These calculated values have been blurred a little, so none is exact

crystal; symmetry; system; functional; transition level below conduction band (0/-1) [eV]
HfZrO4; Pc; Y atom occupying a Zr site, an ordered alloy; approximate HSE06; 5.26